Surrogate-model predictions

At the surrogate HSE06 level, the As_Zr-Hf_Zr complex in baddeleyite (ZrO2) shows a stabilization energy of the pair in As_Zr(+1) + Hf_Zr(0) → As_Zr–Hf_Zr(+1) of 0.03 eV.
According to ML-HSE06, the Ca_Al-Sc_Al complex in wurtzite AlN has a complex binding energy for total charge -1 of -0.04 eV.
At the ML-estimated HSE06 level, a Na atom at an interstitial site beside W replacing a Hf atom in baddeleyite-type HfO2 shows a neutral binding energy of 1.14 eV.
According to estimated HSE06, Ag on Ti's site next to interstitial Na in tetragonal SrTiO3 has a binding energy for Ag_Ti(+1) + Na_i(+1) → Ag_Ti–Na_i(+2) of 0.18 eV.
According to ML-predicted HSE06, the Ga_Mo-P_S complex in bulk 2H-MoS2 has a reaction energy gain for Ga_Mo(0) + P_S(-1) + h⁺ → Ga_Mo–P_S(0) of 0.87 eV.
According to ML-predicted HSE06, a single Si interstitial paired with Co at an interstitial site at nearest-neighbour distance in silicon has a pair binding energy for a Fermi level at the conduction band's bottom of 1.71 eV.
According to ML-estimated hybrid DFT (HSE06), the Mn interstitial neighboring the vanadium interstitial in rutile TiO2 has a pairing energy for (Mn_i-vanadium_i) (q = +1) from Mn_i (q = 0) + vanadium_i (q = +1) (positive = bound) of 0.58 eV.
At the ML-predicted HSE06 level, the H_i defect with C substituting for O as its nearest neighbour in HfSiO4 [I41/amd] shows a binding energy with the Fermi level at mid-gap of 3.02 eV.
At the ML-predicted HSE06 level, substitutional Sn on the In site next to Ti at a site normally held by In in CuAu-I ordered InGaAs2 [P-4m2] (an ordered alloy) shows a neutral binding energy of -0.27 eV.
According to ML-estimated HSE06, one F atom in place of a host O atom with Br at a site normally held by O as its nearest neighbour in beta-Ga2O3 has a neutral binding energy of -0.25 eV.
At the ML-estimated HSE06 level, Mg on Sn's site next to interstitial H in rutile SnO2 shows a binding energy for all-neutral constituents of 2.97 eV.
According to estimated HSE06, Ge on Zn's site next to Nb on Zn's site in crystalline InGaZnO4, with Ga and Zn ordered in rows has a complex binding energy with E_F at mid-gap of -1.54 eV.
According to estimated HSE06, a C_Al substitution paired with Li at an Al site in α-Al2O3 has a pair binding energy (C_Al(0) + Li_Al(-2) → C_Al–Li_Al(-2)) of 0.59 eV.
At the surrogate HSE06 level, a Cl atom occupying an O site paired with an In atom occupying a Zn site in wurtzite ZnO shows a binding energy with the Fermi level at the conduction band's bottom of -0.79 eV.
At the estimated HSE06 level, a nearest-neighbor pair of Ta replacing a Ga atom and a Sr atom occupying a Ga site in wurtzite GaN shows a binding energy with pair and constituents neutral of 3.03 eV.
At the ML-predicted HSE06 level, a nearest-neighbor pair of interstitial hydrogen and substitutional sulfur on the oxygen sublattice in rhombohedral LaAlO3 [R-3c] shows a binding energy (positive if they attract) (Fermi level at the conduction band's bottom) of 0.29 eV.